Q: What does ML-r2SCAN with HSE06's shift give for glassy B2O3-doped SiO2 (1.5 mol% B2O3) (remark: a learned potential made the glass; this method failed a lab check)?
A: The estimated Tauc gap is 8.11 eV.

Q: What does ML-r2SCAN with HSE06's shift give for glassy S43Ge40Te17 (remark: a learned potential made the glass; this method failed a lab check)?
A: The estimated Tauc gap is 1.05 eV.

Task: estimate the ML-r2SCAN with HSE06's shift result for glassy HfO2-ZrO2-Y2O3 (molar ratio 52.5:38.3:9.3) (remark: a learned potential made the glass; this method failed a lab check).
Answer: estimated Tauc gap 5.27 eV

Task: estimate the ML-r2SCAN with HSE06's shift result for amorphous Hf91Na9 oxynitride with 50% N (remark: a learned potential made the glass; this method failed a lab check).
Answer: estimated Tauc gap 3.22 eV

Task: estimate the ML-r2SCAN with HSE06's shift result for amorphous Mg29Se53S18 (remark: a learned potential made the glass; this method failed a lab check).
Answer: estimated Tauc gap 2.15 eV

Task: estimate the ML-r2SCAN with HSE06's shift result for glassy Lu0.79Sc0.21O1.35N0.1 (remark: a learned potential made the glass; this method failed a lab check).
Answer: estimated Tauc gap 4.11 eV

Q: What does ML-r2SCAN with HSE06's shift give for amorphous Hf80Ga13Al7 oxide (remark: a learned potential made the glass; this method failed a lab check)?
A: The estimated Tauc gap is 5.41 eV.

Q: What does ML-r2SCAN with HSE06's shift give for glassy Hf0.83Zr0.11Pb0.06O1.25N0.46 (remark: a learned potential made the glass; this method failed a lab check)?
A: The estimated Tauc gap is 3.49 eV.

Task: estimate the ML-r2SCAN with HSE06's shift result for amorphous Cu91Nb9 oxynitride with 49% N (remark: a learned potential made the glass; this method failed a lab check).
Answer: estimated Tauc gap 2.42 eV

Task: estimate the ML-r2SCAN with HSE06's shift result for glassy Si84Al16 (remark: a learned potential made the glass; this method failed a lab check).
Answer: estimated Tauc gap 1.50 eV

Task: estimate the ML-r2SCAN with HSE06's shift result for glassy HfO2-SiO2-Al2O3 (molar ratio 68.8:25.4:5.8) (remark: a learned potential made the glass; this method failed a lab check).
Answer: estimated Tauc gap 5.75 eV

Task: estimate the ML-r2SCAN with HSE06's shift result for amorphous Al45Bi31Si24 oxynitride with 92% N (remark: a learned potential made the glass; this method failed a lab check).
Answer: estimated Tauc gap 2.94 eV

Task: estimate the ML-r2SCAN with HSE06's shift result for glassy Al2O3-ZrO2-SiO2 (molar ratio 53.8:38.5:7.7) (remark: a learned potential made the glass; this method failed a lab check).
Answer: estimated Tauc gap 5.56 eV

Task: estimate the ML-r2SCAN with HSE06's shift result for glassy SiO2/BaO-doped HfO2 (9 mol% SiO2 and 9 mol% BaO) (remark: a learned potential made the glass; this method failed a lab check).
Answer: estimated Tauc gap 5.60 eV

Q: What does ML-r2SCAN with HSE06's shift give for glassy Al2O3-HfO2-TiO2 (molar ratio 23.5:40.7:35.8) (remark: a learned potential made the glass; this method failed a lab check)?
A: The estimated Tauc gap is 4.31 eV.

Task: estimate the ML-r2SCAN with HSE06's shift result for glassy HfO2/La2O3-doped SiO2 (10.6 mol% HfO2 and 6.4 mol% La2O3) (remark: a learned potential made the glass; this method failed a lab check).
Answer: estimated Tauc gap 6.47 eV

Task: estimate the ML-r2SCAN with HSE06's shift result for glassy Te48Ge31Si13Se8 (remark: a learned potential made the glass; this method failed a lab check).
Answer: estimated Tauc gap 0.68 eV

Task: estimate the ML-r2SCAN with HSE06's shift result for glassy ZrO2-doped Al2O3 (7.7 mol% ZrO2) (remark: a learned potential made the glass; this method failed a lab check).
Answer: estimated Tauc gap 5.70 eV

Task: estimate the ML-r2SCAN with HSE06's shift result for a-AlSiBaOxNy (Al:Si:Ba = 62:25:13, O:N = 66:34) (remark: a learned potential made the glass; this method failed a lab check).
Answer: estimated Tauc gap 4.73 eV

Task: estimate the ML-r2SCAN with HSE06's shift result for glassy Nb2O5-ZnO-Al2O3 (molar ratio 40.8:40:19.2) (remark: a learned potential made the glass; this method failed a lab check).
Answer: estimated Tauc gap 4.31 eV

Q: What does ML-r2SCAN with HSE06's shift give for glassy Bi2O3-GeO2 (30.5 mol% GeO2, balance Bi2O3) (remark: a learned potential made the glass; this method failed a lab check)?
A: The estimated Tauc gap is 3.28 eV.

Task: estimate the ML-r2SCAN with HSE06's shift result for glassy S55Y30Ag15 (remark: a learned potential made the glass; this method failed a lab check).
Answer: estimated Tauc gap 2.69 eV

Task: estimate the ML-r2SCAN with HSE06's shift result for amorphous Y37Te34Se29 (remark: a learned potential made the glass; this method failed a lab check).
Answer: estimated Tauc gap 1.83 eV

Task: estimate the ML-r2SCAN with HSE06's shift result for amorphous Si71B29 oxynitride with 28% N (remark: a learned potential made the glass; this method failed a lab check).
Answer: estimated Tauc gap 5.54 eV